Estimates, from a fitted model

ML-estimated lattice part of the thermal conductivity [W/(m K)]:
SnHgTe4Ag2 = 0.51
SrCo₁.₆₈Ni₀.₃₂As₂ = 4.35
BiCoLu = 3.58
SiAg3P7 = 1.71
InAg₁.₇₅Sb₅.₂₅As₀.₅Se₁₁ = 0.438
GeSbTe₃ = 0.75
VRbGeSe₅ [P1̄] = 0.79
Al₂Sr₃P₄ = 2.03
CuHoSb = 3.89
AlCa₃As₃ = 1.92
Sr₄.₈Pd₀.₂Al₂Sb₆ = 0.87
MnPd0.05Ni1.7Sb [Fm-3m] = 2.39
SrP₂Pd₁.₈Au₀.₂ = 2.59
Cu3Si5P6 = 10.9
NiZn₃Al₆BaS₁₄ = 3.36
Mg₂Ca₅Ge₆ = 2.49
Au₁₀Si₃Pd₇ = 1.54
FeSb₀.₈Er₁.₂Te = 2.08
Eu3AsAu = 1.36
TiHfO = 21.8
GeY₃SbTe₇ = 0.70
Ge₀.₆₉₃Si₀.₂₉₇N₀.₀₂Te = 1.45
Nb3SbO6 = 3.89
CaWO = 9.9